Estimated by a model fitted to DFT

We ran surrogate HSE06 on La replacing a Ga atom next to substitutional Nb on the Ga sublattice in beta-Ga2O3 (remark: shallow levels aren't counted) and found that its (+2/+1) level measured from the valence band maximum is 2.87 eV.

When substitutional Li on the C site directly beside a single Cl atom replacing C in 4H-SiC is calculated with ML-HSE06 (remark: shallow levels aren't counted), the ε(+1/0) − E_V is 1.39 eV.

We ran ML-predicted HSE06 on Ga on Si's site next to Sc on Si's site in alpha-quartz SiO2 [P3221] (remark: shallow levels aren't counted) and found that its ε(0/-1) referenced to the valence band edge is 1.52 eV.

When O on N's site next to interstitial Mn in wurtzite AlN is calculated with estimated HSE06 (remark: shallow levels aren't counted), the thermodynamic charge transition level (+3/+2) from the valence band is 1.31 eV.

We ran ML-predicted HSE06 on the B_Zr-Na_i complex in Hf0.5Zr0.5O2 in hafnia's polar orthorhombic form, with Hf and Zr in alternate (001) planes (remark: shallow levels aren't counted) and found that its transition level above valence band (+1/0) is 0.92 eV.

When a Cu interstitial beside a Ga atom occupying a Cd site in zinc-blende CdTe is calculated with surrogate HSE06 (remark: shallow levels aren't counted), the +2/0 ionization level above the VBM is 1.48 eV.

When the first-neighbour pair formed by Ta substituting for Ga and a single Co interstitial in zinc-blende GaP is calculated with surrogate HSE06 (remark: shallow levels aren't counted), the +2/+1 ionization level above the VBM is 0.73 eV.

When the 1NN complex of substitutional Lu on the Hf site with Si on the Hf sublattice in polar orthorhombic HfO2 is calculated with estimated HSE06 (remark: shallow levels aren't counted), the transition level above valence band (-2/-3) is 5.21 eV.

When Mg substituting for W paired with substitutional Cd on the W site at nearest-neighbour distance in bulk 2H-WSe2 is calculated with estimated HSE06 (remark: shallow levels aren't counted), the thermodynamic 0/-1 level above the valence band is 0.52 eV.

We ran ML-estimated HSE06 on the O interstitial and substitutional Be on the In site side by side in c-In2O3 (remark: shallow levels aren't counted) and found that its ε(+1/0) referenced to the valence band edge is 1.37 eV.

We ran estimated HSE06 on the Sr_Ga-W_Ga complex in zinc-blende GaAs [F-43m] (remark: shallow levels aren't counted) and found that its energy of the +1/0 transition above the valence band top is 0.67 eV.

When Sr occupying one Ga site and the Be-on-Ga substitution side by side in CuAu-I ordered InGaAs2 [P-4m2] (an ordered alloy) is calculated with ML-predicted HSE06 (remark: shallow levels aren't counted), the transition level above valence band (0/-1) is 0.15 eV.

When C on Be's site next to Ta on Be's site in bromellite (BeO) is calculated with estimated HSE06 (remark: shallow levels aren't counted), the thermodynamic charge transition level (+1/-1) from the valence band is 6.37 eV.

We ran ML-predicted HSE06 on interstitial Li and substitutional Hf on the Si site side by side in β-Si3N4 (remark: shallow levels aren't counted) and found that its +1/0 ionization level above the VBM is 3.87 eV.

When Be occupying one C site adjacent to Se at a site normally held by C in diamond is calculated with surrogate HSE06 (remark: shallow levels aren't counted), the thermodynamic 0/-1 level above the valence band is 4.44 eV.

We ran estimated HSE06 on a complex of Re at a B site and S in place of one N atom in h-BN (remark: shallow levels aren't counted) and found that its location of ε(0/-1) above the valence band edge is 4.15 eV.